{"formula": "amorphous lanthanum-hafnium-selenium-sulfur (34 at.% La, 26 at.% Hf, 14 at.% Se and 26 at.% S)", "xc": "ML-r2SCAN+rVV10", "remark": "a learned potential made the glass", "E_form [eV atom⁻¹]": -1.47}
{"formula": "BiCoPd2", "sg": "Fm-3m", "case": "(110) slab", "xc": "ML-RPBE", "ΔE_O (RPBE) [eV]": 0.82}
{"formula": "IrNi on a-HfO2", "xc": "ML-r²SCAN", "remark": "a learned potential made the glass", "W_sep (unrelaxed) [J/m²]": 2.08}
{"formula": "amorphous Si42Sr36Y22 oxide", "xc": "ML-r²SCAN", "remark": "a learned potential made the glass", "E_form [eV atom⁻¹]": -3.30}
{"formula": "NbIr(100) contact to GaAs(100)", "xc": "ML-r2SCAN+rVV10 with HSE06 band edges", "remark": "this method failed a lab check", "electron barrier height [eV]": 0.96}
{"formula": "Ag(110)/SrZn2P2(0001)", "xc": "ML-r2SCAN+rVV10", "remark": "this method failed a lab check", "work of separation (WoS) [J/m²]": 1.32}
{"formula": "film of Rh2Sb on 4H-SiC(0001)", "xc": "ML-r²SCAN", "interface energy [J/m²]": 0.81}
{"formula": "CuRuO3", "sg": "C2/m", "xc": "ML-r2SCAN+U", "E_form [eV atom⁻¹]": -0.95}
{"formula": "Ag6MgSr12", "sg": "Im-3", "xc": "ML-r²SCAN", "resistivity ρ at 300 K [uOhm cm]": 78}
{"formula": "PaYSe4", "sg": "C2/m", "xc": "ML-r2SCAN+rVV10", "hole effective mass mp* [m₀]": 0.82}
{"formula": "MnSeS", "sg": "P213", "case": "(210) surface", "xc": "ML-r²SCAN", "electron work function [eV]": 5.45}
{"formula": "a-La0.5Si0.5O1.07N0.46/InSb stack", "xc": "ML-r2SCAN with hybrid band edges", "remark": "a learned potential made the glass; this method failed a lab check", "CBO (La0.5Si0.5O1.07N0.46 relative to InSb) [eV]": 3.27}
{"formula": "CrZn2Cl6", "sg": "P2_1/c", "xc": "ML-r2SCAN+U", "estimated band gap [eV]": 1.73}
{"formula": "ScPtSb(100)/Cu3PSe4(010)", "xc": "ML-r2SCAN+rVV10", "remark": "this method failed a lab check", "work of separation (WoS) [J/m²]": 1.11}
{"formula": "germanium disulfide", "sg": "Fdd2", "case": "fluorine-on-sulfur substitution", "xc": "ML-r2SCAN+rVV10 with HSE06 band edges", "remark": "further charges may be stable", "donor level (0/+) above Ev [eV]": 1.78}
{"formula": "Mo4VGe3", "sg": "I4/mcm", "case": "(110) slab", "xc": "ML-r²SCAN", "electron work function [eV]": 4.74}
{"formula": "Cu", "sg": "Fm-3m", "case": "dilute Ba solute", "xc": "ML-r²SCAN", "dissolution energy from the elemental solute [eV]": 4.31}
{"formula": "CrLa2P2", "sg": "P4/mbm", "xc": "ML-r²SCAN", "E_form [eV atom⁻¹]": -1.21}
{"formula": "Al(Zn) alloy at 900 K", "xc": "ML-r²SCAN", "GB segregation free energy [eV]": -0.16}
{"formula": "Ca2ZnO3", "sg": "P-3m1", "case": "(0001) surface", "xc": "an ML model of the study of adsorption in HSE06 (starting from r2SCAN's structures)", "adsorption energy E_ads of H at the HSE06 level [eV]": 1.00}
{"formula": "La2Zr2O7(110)/As2Te3(100)", "xc": "ML-r2SCAN+rVV10 with HSE06 band edges", "valence band lineup (La2Zr2O7 measured from As2Te3) [eV]": -1.87}
{"formula": "Zn4NbTa", "sg": "F-43m", "xc": "ML-r²SCAN", "E_form [eV atom⁻¹]": -0.16}
{"formula": "Au2O3(100)/trigonal GeO2(10-11)", "xc": "ML-r2SCAN+rVV10 with HSE06 band edges", "valence band lineup (Au2O3 measured from GeO2) [eV]": 1.65}
{"formula": "CsPuS2O8", "sg": "P-1", "xc": "ML-r²SCAN", "εs": 8.3}
{"formula": "VZrGaBi2O9", "sg": "Cm", "xc": "ML-HSE", "high-frequency dielectric constant": 4.85}
{"formula": "Rh5Ni3Co10Fe6", "sg": "I4/mmm", "xc": "ML-r²SCAN", "estimated band gap [eV]": 0.00}
{"formula": "Ti3Pb2O8", "sg": "C2/m", "case": "hydrogen interstitial", "xc": "ML-DD-RSH-CAM", "remark": "further charges may be stable", "donor level (0/+) above Ev [eV]": 2.70}
{"formula": "GaAsP (P fraction 0.3125)/GeSn (Sn fraction 0.0625), strained to GaAs (001)", "xc": "ML-HSE06 with spin–orbit coupling", "remark": "this method failed a lab check", "conduction band lineup (Ge0.9375Sn0.0625 measured from GaAs0.6875P0.3125) [eV]": -0.23}
{"formula": "amorphous gallium-germanium-tellurium (26 at.% Ga, 17 at.% Ge and 57 at.% Te)", "xc": "ML-r2SCAN+rVV10", "remark": "a learned potential made the glass", "E_form [eV atom⁻¹]": -0.15}
{"formula": "film of HfN on SiGe(110)", "xc": "ML-r²SCAN", "interface energy [J/m²]": 1.41}
{"formula": "interface between Sc(0001) and Ti-terminated 312 MAX-structured Ti3SiC2(0001)", "xc": "ML-r2SCAN+rVV10", "remark": "this method failed a lab check", "interfacial cleavage energy [J/m²]": 3.50}
{"formula": "Ir(111) on YTaO4(−111) (M′-fergusonite structure)", "xc": "ML-r2SCAN+rVV10", "remark": "this method failed a lab check", "interfacial cleavage energy [J/m²]": 1.18}